Estimates, from a fitted model

For each compound: ML-estimated lattice parameter [ångströms]; ML-estimated polycrystalline bulk modulus [GPa]; ML-estimated volume per atom V₀ [Å³]
Ho10Mg20Cu9 [P4/nmm]: 6.9, 51, 22
Y2ErSi2 [I4/mmm]: 6.6, 78, 23
CsF6FeRb2 [Fm-3m, #225]: 9.1, 34.2, 19.0
Al0.94Ga1.06O3 [R-3c, #167]: 4.77, 233, 9.1
PbYZn [P63/mmc, #194]: 4.49, 64, 24
CrPd2Sn [Fm-3m, #225]: 6.19, 134, 16.0
AlCd3N [Pm-3m, #221]: 4.79, 79, 17.2
Ca2O9Ta5 [P4/mmm, #123]: 4.28, 207, 12.3